Calculated results with some random noise added

According to approximate HSE06, a C atom occupying an Al site paired with a Mg atom occupying an Al site in α-Al2O3 (space group R-3c) has a charge-conserving binding energy for C_Al(0) + Mg_Al(-1) → C_Al–Mg_Al(-1) of 0.23 eV. At the approximate HSE06 level, a vacancy of Ga next to a vacancy of P in zinc-blende GaP (remark: the host may rearrange around v_Ga–v_P(-4)) shows a position of the -3/-4 level above the VBM of 2.24 eV. At the approximate HSE06 level, the Zn_Ga-V_In pair in InGaZnO4 (space group P2/m) (an ordered alloy) (remark: Zn_Ga–v_In(0) can rearrange into a lower defect; the host may rearrange around Zn_Ga–v_In(0); Zn_Ga–v_In can rearrange into a lower defect; the host may rearrange around v_In(0)) shows a neutral-state association energy of 1.01 eV. According to approximate HSE06, a complex of a vacancy left by a missing As atom and C at a site normally held by As at nearest-neighbour separation in zinc-blende GaAs (remark: v_As can rearrange into a lower defect) has a binding energy (positive if they attract) (between neutral defects) of 1.42 eV. According to approximate HSE06, the nearest-neighbour configuration of substitutional B on the Ga site and Al at a site normally held by Ga in alpha-GaN has a binding energy of the pair in charge state 0 of -0.15 eV. According to approximate HSE06, the first-neighbour pair formed by a vacancy left by a missing Ca atom and a single Ca vacancy in fluorite CaF2 (remark: the host may rearrange around v_Ca–v_Ca(0); the host may rearrange around v_Ca–v_Ca(-1)) has a transition level above valence band (0/-1) of 1.71 eV. According to approximate HSE06, Sc in place of one Mg atom beside a F atom occupying an O site in rock-salt MgO (remark: at or just beyond a band edge in HSE06) has a transition level above valence band (0/-1) of 6.58 eV. At the approximate HSE06 level, an interstitial H atom next to C substituting for Si in zinc-blende SiC shows a binding energy (positive if they attract) (C_Si(0) + H_i(+1) → C_Si–H_i(+1)) of 1.56 eV. At the approximate HSE06 level, a vacancy on the indium site beside sulfur at a phosphorus site in zinc-blende InP (remark: S_P–v_In(+4) can rearrange into a lower defect; the host may rearrange around S_P–v_In(+4); S_P–v_In(+1) can rearrange into a lower defect; S_P–v_In can rearrange into a lower defect; at or just beyond a band edge in HSE06) shows a depth of the +4/+1 level below the CBM of 1.31 eV. According to approximate HSE06, N on O's site next to a vacancy of O in alpha-quartz GeO2 (space group P3121) (remark: N_O–v_O(+1) has rearranged away from the named sites; N_O–v_O(0) has rearranged away from the named sites) has a thermodynamic +1/0 level above the valence band of 3.81 eV. According to approximate HSE06, a single Zr atom replacing Sc directly beside substitutional N on the O site in cubic Sc2O3 has a depth of the +1/0 level below the CBM of 4.15 eV. According to approximate HSE06, a complex of Si replacing a Hf atom and Sr on the Hf site in monoclinic HfO2 (remark: some electrons of Si_Hf–Sr_Hf(-4) may be the host's own; some electrons of Si_Hf(-2) may be the host's own) has a binding energy associated with Si_Hf(-2) + Sr_Hf(-2) → Si_Hf–Sr_Hf(-4) of -0.51 eV.